# Estimates from a network trained on simulations for known or invented materials

ML-r2SCAN+rVV10 predicts that ZrSi2 (010) [Cmcm] with a RuO2 (100) [P42/mnm] overlayer has a contact potential of 2.15 eV.
ML-r2SCAN+rVV10 gives Al (111) [Fm-3m] with a TiGa3 (001) [I4/mmm] overlayer a contact potential of 0.19 eV.
ML-r2SCAN+rVV10 predicts that Ti3SiC2 (0001) [P63/mmc] with an AuSn (0001) [P63/mmc] overlayer has a contact potential of -0.34 eV.
ML-r2SCAN+rVV10 gives Hf2S (0001) [P63/mmc] with a Na (110) [Im-3m] overlayer a contact potential of -1.86 eV.
ML-r2SCAN+rVV10 gives C2/m Hf2Te(001) on Fm-3m ScSb(100) a contact potential of -0.83 eV.
ML-r2SCAN+rVV10 predicts that TiN (100) [Fm-3m] with a MnGa (001) [P4/mmm] overlayer has a contact potential of 1.22 eV.
ML-r2SCAN+rVV10 gives Pm-3m TiTc(100) on R-3m PdCoO2(01-12), fit 3 a contact potential of -0.91 eV.
ML-r2SCAN+rVV10 gives P63/mmc V2AlC(0001) on P63/mmc WB2(10-12) a contact potential of 0.11 eV.
ML-r2SCAN+rVV10 predicts that ZrB2 (10-11) [P6/mmm] with a Ti2InN (0001) [P63/mmc] overlayer has a contact potential of 0.69 eV.
ML-r2SCAN+rVV10 predicts that Fd-3m LuRh2(110) on P63/mmc Cr2AlC(10-10) has a contact potential of -0.06 eV.
ML-r2SCAN+rVV10 gives TiRu (110) [Pm-3m] with a Ta2Se3 (10-1) [P21/m] overlayer a contact potential of -0.01 eV.
ML-r2SCAN+rVV10 gives TaP (103) [I41md] with a ZrSiSe (001) [P4/nmm] overlayer a contact potential of -0.04 eV.
ML-r2SCAN+rVV10 gives V (100) [Im-3m] with a NbB (010) [Cmcm] overlayer a contact potential of 0.24 eV.
ML-r2SCAN+rVV10 predicts that TaAs (103) [I41md] with a Cr2AlC (0001) [P63/mmc] overlayer has a contact potential of -0.09 eV.
ML-r2SCAN+rVV10 gives R-3c Ni3C(01-12) on Pm-3m CoAl(110) a contact potential of -0.40 eV.
ML-r2SCAN+rVV10 predicts that Cs (100) [Im-3m] with a Sn (100) [I41/amd] overlayer has a contact potential of 2.04 eV.
ML-r2SCAN+rVV10 gives TiC (100) [Fm-3m] with a Pd2Si (10-10) [P-62m] overlayer a contact potential of 0.12 eV.
ML-r2SCAN+rVV10 predicts that V (110) [Im-3m] with a TaSi2 (10-10) [P6422] overlayer has a contact potential of -0.73 eV.
ML-r2SCAN+rVV10 gives Nb3Si2 (100) [P4/mbm] with a RuO2 (100) [P42/mnm] overlayer, lattice match 2 a contact potential of 2.39 eV.
ML-r2SCAN+rVV10 gives Hf3Si2 (110) [P4/mbm] with a CoGe (001) [C2/m] overlayer, lattice match 3 a contact potential of 0.07 eV.
ML-r2SCAN+rVV10 predicts that P63/mmc Hf(0001) on P-3m1 Ni2In3(10-10) has a contact potential of 0.32 eV.
ML-r2SCAN+rVV10 predicts that P6422 TaSi2(10-11) on Im-3m Fe(110) has a contact potential of -0.29 eV.
ML-r2SCAN+rVV10 predicts that SrAg5 (10-10) [P6/mmm] with a K (110) [Im-3m] overlayer has a contact potential of -1.65 eV.
ML-r2SCAN+rVV10 gives V2AlC (0001) [P63/mmc] with a Sb (0001) [R-3m] overlayer a contact potential of -0.67 eV.
ML-r2SCAN+rVV10 predicts that Ru (0001) [P63/mmc] with a LaPb3 (100) [Pm-3m] overlayer has a contact potential of -1.49 eV.
ML-r2SCAN+rVV10 predicts that CoSi2 (111) [Fm-3m] with a LaSn3 (110) [Pm-3m] overlayer has a contact potential of -1.52 eV.
ML-r2SCAN+rVV10 predicts that TiAl3 (001) [I4/mmm] with a RuO2 (100) [P42/mnm] overlayer has a contact potential of 1.50 eV.
ML-r2SCAN+rVV10 gives CoSi2 (110) [Fm-3m] with a NdPt2 (110) [Fd-3m] overlayer, lattice match 2 a contact potential of -1.23 eV.
ML-r2SCAN+rVV10 predicts that LaRh2 (110) [Fd-3m] with a PdTe2 (0001) [P-3m1] overlayer, lattice match 3 has a contact potential of 1.14 eV.
ML-r2SCAN+rVV10 gives PdTe (10-10) [P63/mmc] with a LiPd (0001) [P-6m2] overlayer a contact potential of -0.24 eV.
ML-r2SCAN+rVV10 predicts that C2/m TaSb2(001) on Fm-3m Fe3Si(110) has a contact potential of -1.05 eV.
ML-r2SCAN+rVV10 gives Ir (111) [Fm-3m] with a Be (0001) [P63/mmc] overlayer a contact potential of -0.24 eV.